ordered CuAlTe₀.₅Se₁.₅ [C2], zirconium substituting for aluminum (Zr_Al); ML-DFT-HSE06 (remark: further charges may be stable); (0/1-) defect level above the top of the valence band 1.9 eV
Sr6CaZr(BO3)6 [R-3], Cl on O's site, in the growth that favours it most; ML-r2SCAN with HSE06 band edges (remark: further charges may be stable); formation energy with the Fermi level at midgap 1.4 eV
silver(110) contact to single-layer h-BN; ML-r2SCAN+rVV10 with HSE06 band edges (remark: this method failed a lab check); n-type barrier height 2.3 eV
PdBi₂ contact to single-layer WSi₂N₄; ML-r2SCAN+rVV10; unrelaxed work of separation W_sep 0.3 J/m²
LiTeAgAs2 [I-4m2]; ML-HSE06 with spin-orbit coupling; estimated E_gap 0.1 eV
a-Ag–In–As–S (23 at.% Ag, 22 at.% In, 24 at.% As and 31 at.% S); ML-r2SCAN+rVV10 (remark: a learned potential made the glass); dens. 5.8 g cm⁻³
Lu2Sn2O5S2 [I4/mmm]; ML-DFT-r2SCAN; static relative permittivity 15
RbY₂Ba₃S₈ [R3m]; ML-DFT-HSE06; estimated E_gap 0.1 eV
amorphous La38N42Cu20 at 2.178 g/cm³; ML-DFT-r2SCAN (remark: a learned potential made the glass); static dielectric constant ε0 20
Y₅Ge₃ [P6₃/mcm], (11-22) surface plane; ML-DFT (LDA); surface energy σ 1.3 J/m²
Re in Al at 600 K; ML-DFT-r2SCAN; ΔG_seg at grain boundaries -0.3 eV
H₂₃C₁₅Cl₃O₄ [P-42₁m]; ML-r2SCAN+rVV10; hole effective mass mh* 16 m_0